Mn3Cr2V(PO4)6 [P1] was studied in ML-r2SCAN+U, where its electron effective mass m* equals 3.4 m_e.
Within ML-r2SCAN+rVV10, Al1 O8 Te2 Tl1 [P2₁/c, No. 14] is found to have an electron effective mass m* of 0.84 m_e.